Machine-learning estimates, not calculations

With ML-r2SCAN, we obtain for vacancy-mediated As_O (V_O partner), q = +3 in HfSiO4 (zircon-type) a long-range migration barrier of 2.65 eV. With estimated HSE06, we obtain for Ag on Si's site next to a vacancy of Si in 4H-SiC in P63mc (remark: shallow levels aren't counted) a distance of the -1/-2 level below the conduction band of 1.23 eV. Calculations on Re at a Si site beside N on the Si site in diamond cubic Si in Fd-3m with surrogate HSE06 yield a complex binding energy with E_F at the valence band's top of 1.37 eV. Calculations on Si on the Ga sublattice paired with the Cl_As substitutional defect at nearest-neighbour distance in zinc-blende GaAs with ML-predicted HSE06 yield a binding energy, neutral complex from neutral partners of 0.43 eV. With estimated HSE06, we obtain for the La_Hf-K_i pair in monoclinic HfO2 a binding energy (attraction positive) for La_Hf(0) + K_i(+1) → La_Hf–K_i(+1) of 0.24 eV. Calculations on the first-neighbour pair formed by substitutional Si on the Zr site and an interstitial K atom in monoclinic ZrO2 with ML-HSE06 (remark: shallow levels aren't counted) yield a +1/0 level relative to the VBM of 4.6 eV. With ML-estimated HSE06, we obtain for a complex of substitutional Be on the Al site and an empty Al lattice site at nearest-neighbour separation in alpha-Al2O3 in R-3c a binding energy (positive if they attract) (Be_Al(-1) + v_Al(-1) → Be_Al–v_Al(-2)) of 0.41 eV. Calculations on the 1NN complex of F at a site normally held by O with an interstitial Cu atom in bixbyite Y2O3 with ML-estimated HSE06 yield a defect-pair binding energy for F_O(+1) + Cu_i(+1) → F_O–Cu_i(+2) of -0.15 eV. With ML-estimated HSE06, we obtain for a complex of an Y_Ga substitution and a H interstitial in wurtzite GaN a binding energy in the neutral charge state of 0.54 eV. With ML-estimated HSE06, we obtain for a single Zr atom replacing La paired with a single Ga atom replacing La at nearest-neighbour distance in hexagonal La2O3 in P-3m1 an energy gain upon Ga_La(-2) + Zr_La(+1) → Ga_La–Zr_La(-1) of 0.49 eV. With ML-HSE06, we obtain for silicon on the oxygen site paired with interstitial potassium in bixbyite Sc2O3 a binding energy (positive if they attract) (Si_O(+6) + K_i(+1) → Si_O–K_i(+7)) of -1.1 eV. Calculations on Fe on Mo's site next to Y on Mo's site in 2H-MoS2 with estimated HSE06 yield a binding energy of the complex formed via Fe_Mo(0) + Y_Mo(-1) → Fe_Mo–Y_Mo(-1) of 0.04 eV. With ML-predicted HSE06, we obtain for the 1NN complex of Ge substituting for C with Sc substituting for C in diamond a binding energy of the neutral pair of -0.13 eV. With ML-estimated HSE06, we obtain for a complex of the Cd_Hf substitutional defect and Ca on the Hf sublattice at nearest-neighbour separation in Hf0.5Zr0.5O2 in hafnia's polar orthorhombic form, with Hf and Zr in alternate (001) planes (remark: shallow levels aren't counted) a position of the +1/0 level above the VBM of 0.48 eV. Calculations on a nearest-neighbor pair of Te substituting for O and Sc at an In site in bixbyite In2O3 in Ia-3 with ML-predicted HSE06 (remark: shallow levels aren't counted) yield a charge transition level (+2/0) below the conduction band minimum of 1.13 eV. Calculations on La on the Si site paired with an extra, interstitial Li atom in beta-Si3N4 with surrogate HSE06 (remark: shallow levels aren't counted) yield a transition level above valence band (+2/+1) of 0.06 eV.